Provenance: each value below was estimated by a machine-learned model emulating the named method, and none was calculated or measured. Some random noise has been added.

Evaluating the segregation energy (dopant energy at the best interface site minus that inside the semiconductor) for N at a site normally held by Si where amorphous Ta0.7La0.3O2.2 meets Si(001) (remark: an idealized interface; a learned potential made the glass) with surrogate r2SCAN gives -1.34 eV.
For the binding energy (drop in energy from two distant neutral defects to one neutral pair) of a pair of adjacent defects in In0.5Ga0.5As, with In and Ga in alternate (001) planes (the real alloy is mostly random) comprising Se at a site normally held by As and interstitial C, surrogate HSE06 yields 0.39 eV.
Going by surrogate HSE06, the defect-pair binding energy (all species neutral, positive for attraction) for Si3N4 (P63/m) containing an extra Ag atom between lattice sites and a single Be atom replacing Si as nearest neighbours should be 5.1 eV.
When the Pd_Si substitutional defect and Hf at an interstitial site side by side in Si (Fd-3m) is treated with surrogate HSE06, the binding energy (energy released when two neutral defects form a neutral pair) is about 2.1 eV.
Checked the surrogate HSE06 complex binding energy (sum of the two neutral formation energies minus that of the neutral pair) for a pair of adjacent defects in silicon comprising As occupying one Si site and interstitial S and got 0.40 eV.
Using surrogate HSE06, we find that the neutral binding energy (referenced to the two isolated neutral defects, positive if pairing is favoured) for one H atom in place of a host Si atom and one Co atom in an interstitial position side by side in SiGe is 2.3 eV.
This section concerns a defect pair in MoS2 (P63/mmc) with one Mn atom in an interstitial position next to Si substituting for S, whose pair stabilization energy (energy saved by combining two neutral defects into a neutral complex) in surrogate HSE06 is 2.2 eV.
Property: binding energy (separated minus paired, all defects neutral); system: a defect pair in zinc-blende GaAs with substitutional Br on the As site next to a vacancy on the As sublattice; surrogate HSE06 value: 1.7 eV.
We consider one Al atom in place of a host Si atom where ZrSi2 meets SiGe(001) (remark: an idealized interface), for which the surrogate r2SCAN energy of segregation (dopant at the optimal interface site minus dopant in the semiconductor) is -1.0 eV.
Our surrogate r2SCAN estimate of the best-site segregation energy for one Ru atom in an interstitial position at the Si(110) face beneath a layer of LaGa2 (remark: an idealized interface) is about -2.64 eV.
If surrogate r2SCAN is used for the TiN (rock salt)/SiGe(001) interface with a single Na interstitial (remark: an idealized interface), the resulting bulk-to-interface transfer energy (dopant energy at the best interface site minus that in the semiconductor) is -1.7 eV.
For substitutional Sn at an interface site in the Sc2Pt/Si(111) stack (remark: an idealized interface), the surrogate r2SCAN interface segregation energy (referenced to the dopant inside the semiconductor, negative if the best interface site attracts it) is -0.1 eV.
Surrogate r2SCAN | the B_i defect sitting between the Cu film and the Si(001) surface (remark: an idealized interface) | best-site segregation energy (interface minus semiconductor interior) | about -3.0 eV
The short answer is that the surrogate HSE06 binding energy for interstitial Hf as a nearest neighbour of W at an interstitial site in hexagonal La2O3 (remark: all defects neutral) is 0.14 eV.
Note that the surrogate HSE06 binding energy for interstitial Pd immediately neighbouring an extra W atom between lattice sites in anatase TiO2 (remark: all defects neutral) is about 0.39 eV.
